Neural-network predictions for materials that may not exist:

## AlRhO2 (space group R-3m, No. 166)
ML-r2SCAN meta-GGA results
formation energy: -2.17 eV/atom

## LiMn6O12 (space group R3, No. 146)
ML-r2SCAN meta-GGA results
formation energy: -1.96 eV/atom

## Mn2Ga4O9 (space group C2/c)
ML-r2SCAN+U results
formation energy: -2.09 eV/atom

## Ni5BIrRh2W2 (space group P4/mmm, No. 123)
ML-r2SCAN meta-GGA results
formation energy: -0.12 eV/atom